A fitted model's guesses for real and hypothetical materials

Task: estimate the ML-r2SCANh result for KBiO3 (R-3c).
Answer: electronic permittivity 4.01

Q: What does ML-r²SCAN give for Al(SH)S (Cmc2<sub>1</sub>, #36)?
A: The electronic permittivity by r2SCAN is 4.55.

Task: estimate the ML-PBEsol+U result for Na<sub>3</sub>SiB<sub>3</sub>O<sub>8</sub> (P-4, #81).
Answer: electronic permittivity 2.69

Task: estimate the ML-r²SCAN result for LiSm<sub>6</sub>NpPaO<sub>18</sub> (P-1, #2).
Answer: electronic permittivity by r2SCAN 4.61

Task: estimate the ML-r²SCAN result for Sr8Zr2Se7S5 (Cmcm).
Answer: electronic permittivity by r2SCAN 5.50

Task: estimate the ML-r²SCAN result for Nd<sub>4</sub>Al<sub>2</sub>Hg<sub>2</sub>O<sub>11</sub> (C2, #5).
Answer: electronic permittivity by r2SCAN 4.49

Q: What does ML-r²SCAN give for Li2Pm3SbO8 (R-3m)?
A: The electronic permittivity by r2SCAN is 3.67.

Task: estimate the ML-HSE06 result for TiGaPPt<sub>3</sub>O<sub>12</sub> (P2, #3).
Answer: electronic permittivity 6.55

Task: estimate the ML-r²SCAN result for CuGaHfS<sub>4</sub> (P4<sub>1</sub>22, #91).
Answer: electronic permittivity by r2SCAN 9.5

Q: What does ML-PBE0 give for Sr<sub>3</sub>Si<sub>6</sub>O<sub>7</sub>(CN<sub>2</sub>)<sub>2</sub>N<sub>4</sub> (P1, #1)?
A: The electronic permittivity is 2.90.

Task: estimate the ML-r²SCAN result for RhBiO3 (R-3c).
Answer: electronic permittivity by r2SCAN 12.2

Task: estimate the ML-r²SCAN result for Cs<sub>4</sub>Sr<sub>3</sub>O<sub>9</sub> (Cm, #8).
Answer: electronic permittivity by r2SCAN 3.05

Task: estimate the ML-HSE06 result for PrSmDyAl<sub>4</sub>BiO<sub>12</sub> (R3, #146).
Answer: electronic permittivity 4.29

Q: What does ML-r²SCAN give for Cs<sub>3</sub>GdV<sub>2</sub>O<sub>8</sub> (P-3m1, #164)?
A: The electronic permittivity by r2SCAN is 3.27.

Task: estimate the ML-PBEsol+U result for BaNi<sub>2</sub>(NbO<sub>4</sub>)<sub>2</sub> (R-3, #148).
Answer: electronic permittivity 4.26

Task: estimate the ML-HSE06 result for CaSnF<sub>6</sub> (Fm-3m, #225).
Answer: electronic permittivity 1.86